Surrogate-model predictions for real and hypothetical materials (not calculations).

ML-r²SCAN+rVV10 predicts that melt-quenched amorphous Nb₀.₅₆Hf₀.₄₄O₂.₂₈ (remark: a learned potential made the glass) has a density of 6.3 g/cm³.
ML-r2SCAN predicts that melt-quenched amorphous SiMgOxNy (Si:Mg = 80:20, O:N = 82:18) (remark: a learned potential made the glass) has a formation energy of -2.5 eV/atom.
ML-r²SCAN+rVV10 gives amorphous As49Ge17Se34 (remark: a learned potential made the glass) a formation energy of 0.0 eV/atom.
an ML model of a dielectric-dependent hybrid + SOC gives β-Al1.25In0.5Ga0.25O3/β-Al0.5Ga1.5O3 on β-Ga2O3(−201) (remark: this method failed a lab check) an electron barrier from the first layer into the second of -0.3 eV.
ML-r²SCAN+rVV10 with HSE06 band edges predicts that the ZnRh₂O₄(111) (Fd-3m)/GeO₂(10-10) (P3₁21) interface has a valence offset (film less substrate) of 2.1 eV.
ML-r²SCAN+rVV10 predicts that a (21-30)-oriented surface of hexagonal InVCl₃ (P6₃cm, No. 185) has an ionization potential of 4.8 eV.
ML-r2SCAN predicts that a neutral oxygen vacancy defect in orthorhombic CaHf₂O₅ (Cmcm, No. 63) (in the oxygen-rich limit) has a formation energy of 6.8 eV.
ML-r2SCAN predicts that the (102) surface of Ga3AlP4 (I-42m) has an ionization potential of 5.7 eV.
ML-r²SCAN with HSE06 band edges predicts that a gallium vacancy defect in rhombohedral GaCrTi₃Se₈ (R3m, No. 160) (remark: further charges may be stable) has a transition level above valence band (+1/0) of 0.3 eV.
ML-r²SCAN+rVV10 predicts that monoclinic GaPaSe₄ (P2/m, No. 10) has a hole mass of 0.8 m_e.
ML-HSE06 + SOC gives the In₀.₁₈₇₅Ga₀.₈₁₂₅As₀.₁₂₅Sb₀.₈₇₅/In₀.₄₃₇₅Al₀.₁₈₇₅Ga₀.₃₇₅As₀.₇₅Sb₀.₂₅ interface (substrate: GaAs(001)) (remark: this method failed a lab check) an electron barrier from the first layer into the second of -0.1 eV.
an ML model of a dielectric-dependent hybrid + SOC gives the CaSnO₃/YScₓLu₁₋ₓO₃ (x = 0.5) interface (substrate: LaGaO₃(001)) (remark: this method failed a lab check) a hole barrier from the first layer into the second of -1.3 eV.
ML-HSE06 gives C15H12Cl2N2 (I4) an estimated band gap of 4.2 eV.
ML-PBEsol + SOC predicts that tetragonal YRh₂Hg (P4/mmm, No. 123) has a resistivity at 300 K of 14 μΩ cm.
ML-r²SCAN with HSE06 band edges predicts that promethium incorporated on the tin sublattice in monoclinic Be₂Sn₂As₃P (C2, No. 5) (growth conditions giving the lowest defect formation energy) (remark: further charges may be stable) has a formation energy with Fermi level in mid gap of 2.3 eV.
ML-r2SCAN gives tetragonal Au₂RhIn (P4mm, No. 99) (remark: without LO-TO splitting) a highest zone-center phonon frequency of 185 cm⁻¹.